{"formula": "tetragonal BaNi4Si4", "sg": "I4/m, No. 87", "xc": "ML-r²SCAN", "bulk modulus K [GPa]": 123}